Task: estimate the ML-HSE06 hybrid DFT result for Ru34AlO2 in P-3m1.
Answer: predicted energy band gap 0.0 eV